Surrogate-model predictions

Task: estimate the surrogate hybrid DFT (HSE06) result for the La–Se complex (La_{Hf}–Se_{O}) in m-HfO2.
Answer: Eb (La_{Hf}[−] + Se_{O}[2+] -> (La_{Hf}-Se_{O})[+], energy cost of separating the pair) 1.01 eV

Q: What does ML-estimated hybrid DFT (HSE06) give for the Na–Re complex (Na_{In}–Re_{In}) in zinc blende InP?
A: The Eb (Fermi level at the valence band maximum, energy cost of separating the pair) is 0.73 eV.

Q: What does surrogate hybrid DFT (HSE06) give for the La–Te complex (La_{Ga}–Te_{As}) in cubic GaAs?
A: The Eb (La_{Ga}[0] + Te_{As}[+] -> (La_{Ga}-Te_{As})[+], energy cost of separating the pair) is 0.05 eV.

Task: estimate the ML-estimated hybrid DFT (HSE06) result for the Zn–F complex (Zn_{C}–F_{i}) in 4H-SiC.
Answer: Eb (Zn_{C}[2−] + F_{i}[−] -> (Zn_{C}-F_{i})[3−], energy cost of separating the pair) -0.47 eV

Task: estimate the estimated hybrid DFT (HSE06) result for the Ge–Sc complex (Ge_{Al}–Sc_{Al}) in alpha-Al2O3.
Answer: Eb (Ge_{Al}[+] + Sc_{Al}[0] -> (Ge_{Al}-Sc_{Al})[+], energy cost of separating the pair) 0.13 eV